These calculated values have been blurred a little, so none is exact

zinc-blende gallium monoarsenide, complex formed by a Zn substitutional on Ga and a H interstitial defect by approximate HSE06 => binding energy (> 0 is attractive) for Zn$_{Ga}$[−] + H$_{i}$[+] → (Zn$_{Ga}$-H$_{i}$)[0] 0.32 eV
diamond cubic elemental silicon (Fd$\bar{3}$m, No. 227), complex formed by a B substitutional and an O interstitial defect by approximate HSE06 => binding energy (> 0 is attractive) for neutral pair from neutral constituents -0.13 eV
sapphire (aluminum(III) oxide), complex formed by a C substitutional on O and a Zn substitutional on Al by approximate HSE06 => binding energy (> 0 is attractive) for neutral pair from neutral constituents 2.88 eV
4H-carborundum, complex formed by an O substitutional on C and a Ti substitutional on Si by approximate HSE06 => binding energy (> 0 is attractive) for O$_{C}$[+] + Ti$_{Si}$[0] → (O$_{C}$-Ti$_{Si}$)[+] 1.32 eV
alpha-quartz germanium(IV) oxide (P3$_1$21, No. 152), complex formed by an Al substitutional on Ge and an O monovacancy by approximate HSE06 (remark: a lower state of Al_Ge–v_O(+2) may be missing) => binding energy (> 0 is attractive) for Al$_{Ge}$[0] + V$_{O}$[2+] → (Al$_{Ge}$-V$_{O}$)[2+] 0.62 eV
hexagonal lanthanum sesquioxide (P$\bar{3}$m1, No. 164), complex formed by an Al substitutional on La and a native O interstitial by approximate HSE06 => binding energy (> 0 is attractive) for neutral pair from neutral constituents -0.18 eV
c-boron monoarsenide, complex formed by a C substitutional on As and a H interstitial defect by approximate HSE06 => binding energy (> 0 is attractive) for neutral pair from neutral constituents 3.01 eV
wurtzite gallium mononitride, complex formed by a Be substitutional on Ga and a S substitutional on N by approximate HSE06 => binding energy (> 0 is attractive) for Be$_{Ga}$[−] + S$_{N}$[+] → (Be$_{Ga}$-S$_{N}$)[0] 0.93 eV
bixbyite diindium trioxide (Ia$\bar{3}$, No. 206), complex formed by a C substitutional on O and a F substitutional on O by approximate HSE06 => binding energy (> 0 is attractive) for C$_{O}$[2+] + F$_{O}$[+] + 4 e⁻ → (C$_{O}$-F$_{O}$)[−] 0.13 eV
rhombohedral lanthanum aluminium oxide (R$\bar{3}$c, No. 167), complex formed by a Ca substitutional on La and a H interstitial defect by approximate HSE06 => binding energy (> 0 is attractive) for Ca$_{La}$[−] + H$_{i}$[−] → (Ca$_{La}$-H$_{i}$)[2−] -0.03 eV
m-zirconium(IV) oxide, complex formed by a Ta substitutional on Zr and a native O interstitial by approximate HSE06 => binding energy (> 0 is attractive) for Ta$_{Zr}$[+] + O$_{i}$[2−] → (Ta$_{Zr}$-O$_{i}$)[−] 0.15 eV
wurtzite beryllium monoxide, complex formed by a B substitutional on Be and a Be monovacancy by approximate HSE06 => binding energy (> 0 is attractive) for B$_{Be}$[+] + V$_{Be}$[0] → (B$_{Be}$-V$_{Be}$)[+] 0.22 eV
hexagonal boron nitride, complex formed by a N-on-B antisite defect and a B monovacancy by approximate HSE06 (remark: v_B can rearrange into a lower defect) => binding energy (> 0 is attractive) for N$_{B}$[+] + V$_{B}$[−] → (N$_{B}$-V$_{B}$)[0] 3.02 eV
zinc-blende SiGe (F-43m), vacancy of Ge next to a vacancy of Ge, an ordered alloy by approximate HSE06 (remark: v_Ge–v_Ge(0) can rearrange into a lower defect; v_Ge(0) can rearrange into a lower defect) => binding energy (> 0 is attractive) for neutral pair from neutral constituents 1.24 eV
germanium-I, N-vacancy complex by approximate HSE06 => binding energy (> 0 is attractive) for N$_{Ge}$[0] + V$_{Ge}$[2−] → (N$_{Ge}$-V$_{Ge}$)[2−] 2.13 eV
zinc-blende gallium(III) antimonide, complex formed by a Zn substitutional on Ga and a Sb monovacancy by approximate HSE06 (remark: the host may rearrange around Zn_Ga–v_Sb(-2); v_Sb(-1) can rearrange into a lower defect; v_Sb can rearrange into a lower defect) => binding energy (> 0 is attractive) for Zn$_{Ga}$[−] + V$_{Sb}$[−] → (Zn$_{Ga}$-V$_{Sb}$)[2−] -0.22 eV
hafnon (hafnium(IV) silicate), complex formed by a P substitutional on Si and a Si monovacancy by approximate HSE06 (remark: P_Si–v_Si can rearrange into a lower defect; v_Si(0) can rearrange into a lower defect; v_Si can rearrange into a lower defect) => binding energy (> 0 is attractive) for neutral pair from neutral constituents 4.97 eV
zinc-blende cadmium(II) telluride, complex formed by a Ga substitutional on Cd and a Ga substitutional on Cd by approximate HSE06 => binding energy (> 0 is attractive) for neutral pair from neutral constituents -0.54 eV
rutile SnO2 (P42/mnm), F on O's site next to a vacancy of O by approximate HSE06 => binding energy (> 0 is attractive) for neutral pair from neutral constituents 0.32 eV
HfZrO4 (Pc), vacancy of O next to a vacancy of O, an ordered alloy by approximate HSE06 => binding energy (> 0 is attractive) for V$_{O}$[−] + V$_{O}$[−] → (V$_{O}$-V$_{O}$)[2−] 0.6 eV
monoclinic InGaZnO$_4$ (indium gallium zinc oxide) (P2/m, No. 10), complex formed by a Hf substitutional on In and a Zn monovacancy, an ordered alloy by approximate HSE06 => binding energy (> 0 is attractive) for Hf$_{In}$[+] + V$_{Zn}$[2−] → (Hf$_{In}$-V$_{Zn}$)[−] 0.35 eV
zinc-blende ZnSe, complex formed by an In substitutional on Zn and a H interstitial defect by approximate HSE06 => binding energy (> 0 is attractive) for In$_{Zn}$[+] + H$_{i}$[−] → (In$_{Zn}$-H$_{i}$)[0] 1.06 eV
beta-Ga2O3 (C2/m), Hf on Ga's site next to Si on Ga's site by approximate HSE06 => binding energy (> 0 is attractive) for Hf$_{Ga}$[+] + Si$_{Ga}$[+] → (Hf$_{Ga}$-Si$_{Ga}$)[2+] -0.16 eV
rock-salt magnesium monoxide, complex formed by a Na substitutional on Mg and an O monovacancy by approximate HSE06 => binding energy (> 0 is attractive) for neutral pair from neutral constituents 4.41 eV